Estimated by a model fitted to DFT

cubic ZrIr3 (100)/cubic SrPd2 (100) junction by estimated r²SCAN+rVV10 => work of separation 3.53 J/m²